Crystal & Space group & Functional & Bare conduction-electron plasma energy Ep [eV] \\
\hline
Co2AlSi3 & C2 & ML-r²SCAN & 3.03 \\
Sn2FeSmGe2F4 & P-421m & ML-r²SCAN & 2.14 \\
GaNiCa2O6 & P21/c & ML-r²SCAN & 1.45 \\
Ga2InLa2 & P4/mbm & ML-r²SCAN & 2.93 \\
CuNiSe2 & P-1 & ML-r²SCAN & 2.95 \\
Sr2Mg3Ga9Rh4 & C2/c & ML-r²SCAN & 2.97 \\
Ba3Sr7Ni2BAs & P21/m & ML-r²SCAN & 1.47 \\
NiNbSb & Pnma & ML-r²SCAN & 1.94 \\